Surrogate-model predictions

[ML-predicted HSE06] monoclinic HfO2, vacancy on the Hf sublattice and the Re-on-Hf substitution side by side: neutral complex dissociation energy = 4.48 eV
[surrogate hybrid DFT (HSE06)] 3C-SiC [F-43m], S on Si's site next to vanadium (V, which isn't a vacancy) on C's site: binding energy (positive if they attract) (S_Si(+1) + vanadium_C(+1) → S_Si–vanadium_C(+2)) = 0.99 eV
[ML-estimated HSE06] SiGe, ordered as zinc blende (the real alloy is random), arsenic at a germanium site paired with tin replacing a germanium atom: binding energy (positive if they attract) (As_Ge(+1) + Sn_Ge(0) → As_Ge–Sn_Ge(+1)) = 0.02 eV
[surrogate HSE06] CaF2 [Fm-3m], interstitial Ni beside Ta at a Ca site: binding energy of the -3 complex = 1.08 eV
[ML-HSE06] wurtzite AlN, complex of arsenic in place of one nitrogen atom and a Hf_Al substitution: charge-conserving binding energy for As_N(0) + Hf_Al(+1) → As_N–Hf_Al(+1) = 0.06 eV
[ML-HSE06] crystalline InGaZnO4, with Ga and Zn ordered in rows, one Co atom in an interstitial position with Si occupying one Zn site as its nearest neighbour: binding energy associated with Si_Zn(+2) + Co_i(+1) → Si_Zn–Co_i(+3) = -0.72 eV
[ML-predicted HSE06] zincite (ZnO), silver substituting for zinc next to substitutional copper on the zinc sublattice: binding energy with the Fermi level at the valence band's top = 0.05 eV
[ML-HSE06] alpha-Al2O3 [R-3c], one Sn atom in place of a host Al atom as a nearest neighbour of the C-on-Al substitution: binding energy with pair and constituents neutral = 2.26 eV
[ML-predicted HSE06] β-Si3N4 [P63/m], Sn-on-Si substitution as a nearest neighbour of Be at an interstitial site: E_B (neutral) = 2.11 eV
[ML-predicted HSE06] wurtzite BeO, Na on Be's site next to Ta on Be's site: defect-pair binding energy for Na_Be(-1) + Ta_Be(+1) → Na_Be–Ta_Be(0) = 0.88 eV
[ML-estimated HSE06] wurtzite GaN, Li on Ga's site next to Zr on Ga's site: association energy for Li_Ga(-2) + Zr_Ga(+1) → Li_Ga–Zr_Ga(-1) = 1.19 eV
[ML-HSE06] baddeleyite (ZrO2), 1NN complex of one P atom in place of a host Zr atom with the Si_Zr substitutional defect: complex binding energy for total charge -1 = 0.77 eV
[ML-estimated HSE06] α-quartz SiO2 [P3221], Se_O substitutional defect adjacent to a single K atom replacing Si: complex binding energy, K_Si(+1) + Se_O(0) → K_Si–Se_O(+1) = 5.42 eV
[surrogate HSE06] 2H-MoS2, Re_Mo substitutional defect adjacent to K at a site normally held by Mo: association energy for K_Mo(-3) + Re_Mo(+1) → K_Mo–Re_Mo(-2) = 1.36 eV
[estimated HSE06] tetragonal SrTiO3, vacant Ti site next to one Mn atom in place of a host Sr atom: binding energy evaluated at mid-gap = 0.16 eV
[ML-HSE06] cuprite Cu2O, Na on Cu's site next to Zr on Cu's site: binding energy (positive if they attract) (Na_Cu(0) + Zr_Cu(-1) → Na_Cu–Zr_Cu(-1)) = 0.09 eV